## Ba4SbS2Cl (space group I4/mmm)
ML-r2SCAN+rVV10 results
formation energy per atom: -2.2 eV per atom

## MgAl2TiO6 (space group Pna21)
ML-r²SCAN results
formation energy per atom: -3.3 eV per atom